At the ML-DFT-r2SCAN level, AlBrF4 in P21/c (T/K = 300) shows an isotopically pure lattice thermal conductivity of 4 W/(m K).